Surrogate-model predictions

{"compound": "orthorhombic Ru2Si(001) with a hexagonal Ti3SiC2(0001) overlayer", "method": "ML-predicted r2SCAN+rVV10", "work of separation [J/m²]": 5}
{"compound": "Ag(001) on AlPO4(10−12) (berlinite structure)", "method": "ML-predicted r2SCAN+rVV10", "remark": "this method failed a lab check: a work of adhesion's change between two substrates", "work of separation [J/m²]": 0.4}